Machine-learning estimates, not calculations

Within ML-estimated r2SCAN+rVV10, P63/mmc BN(0001) on Pnma BaBr2(001) is found to have a work of separation of 0.32 J m-2.
Fm-3m NbN(100) on P4/mbm Nb3B2(110) was studied in ML-estimated r2SCAN+rVV10, where its work of separation equals 3.25 J m-2.